Surrogate-model predictions for possibly hypothetical materials (not first-principles results):

compound & symmetry & system & method & remark & result \\
\hline
ZrGe & Pnma & neutral Zr vacancy, Zr-rich & ML-r²SCAN & - & defect formation enthalpy ΔH_f 3.2 eV \\
amorphous AlTaWOx (Al:Ta:W = 47:45:8) & - & - & ML-r2SCAN+rVV10 & a learned potential made the glass & modulus of elasticity 97 GPa \\
AgInTeS & C2/m & - & ML-r2SCAN+rVV10 & - & isotropic average of the lattice thermal conductivity tensor at 300 K without isotopic disorder (phonon Boltzmann equation, r2SCAN meta-GGA) 0.7 W m⁻¹ K⁻¹ \\
Si (111)–CoZn13 interface & - & - & ML-r²SCAN & - & areal energy density of the interface 0.8 J/m² \\
SrTe (100) [Fm-3m] on CdSnP2 (110) [I-42d] & - & - & ML-r2SCAN+rVV10 & this method failed a lab check & work of separation per unit area 0.4 J/m² \\
CaRh4In2 & I4/mcm & neutral Rh vacancy, Rh-rich & ML-r²SCAN & - & defect formation enthalpy ΔH_f 0.7 eV \\
BaNa4GaAg3GeRu & P2/m & - & ML-r²SCAN & - & estimated E_g 0.0 eV \\
Mg2Zr2ZnAg4Ir4 & P3 & - & ML-r²SCAN & - & bare plasma frequency ω_pl 3.6 eV \\